Surrogate-model predictions

When hexagonal Hf5Ge3(0001) on InSe(0001) (P63/mmc) is calculated with ML-predicted r2SCAN+rVV10 (remark: this method failed a lab check: work of separation), the work of separation is 2.1 J/m².
When orthorhombic Y3Ge4(001) on hexagonal Sr(10-10) is calculated with ML-predicted r2SCAN+rVV10, the work of separation is 1.5 J/m².
When tetragonal Zr3Te(110) on NiAs-type RhTe(10-10) is calculated with ML-predicted r2SCAN+rVV10, the work of separation is 3.6 J/m².
When the Zr-ended 211 MAX-structured Zr2SnC(0001)–RuAl(110) interface is calculated with ML-predicted r2SCAN+rVV10 (remark: this method has passed no lab check, and failed one on pairs that react), the work of separation is 4.5 J/m².
When tetragonal MgSiAs2(101) on orthorhombic PdSe2(001) is calculated with ML-predicted r2SCAN+rVV10, the work of separation is 0.6 J/m².
We ran ML-predicted r2SCAN+rVV10 on P63/mcm Mn5Ge3(10-10) on Pm-3m Pd3Sn(111) and found that its work of separation is 2.5 J/m².
When hexagonal Ni3N(10-11) on tetragonal TaO2(110) is calculated with ML-predicted r2SCAN+rVV10, the work of separation is 2.4 J/m².
When tetragonal Ta5Si3(110) on orthorhombic CuTe(001) is calculated with ML-predicted r2SCAN+rVV10, the work of separation is 1.8 J/m².